Surrogate-model predictions for materials that may not exist

1. CuZnSnO₄ (P4₁22, no. 91): ML-DD-r2SCANH with spin-orbit coupling excess of the least direct gap over the band gap by DD-r2SCANH 0.024 eV
2. pyrochlore lanthanum stannate: ML-DD-r2SCANH with spin-orbit coupling excess of the least direct gap over the band gap by DD-r2SCANH 0.011 eV